Estimates for ideal, clean interfaces

crystal  theory  remark  interfacial work of separation [J/m^2]
cubic CoGa(110)/cubic BaZrO<sub>3</sub>(100) stack  surrogate r2SCAN+rVV10  this method failed a lab check: work of separation  1.36
cubic Ir(100)/cubic ZrC(100) stack  surrogate r2SCAN+rVV10  -  3.85
tetragonal Ba<sub>2</sub>Nb<sub>5</sub>O<sub>9</sub>(001)/P-AuBr(001) stack  surrogate r2SCAN+rVV10  this method failed a lab check: work of separation  0.96
Cu<sub>3</sub>Au(111) in contact with anti-anatase-type Mo<sub>2</sub>N(100)  surrogate r2SCAN+rVV10  this method has passed no lab check, and failed one on pairs that react  2.94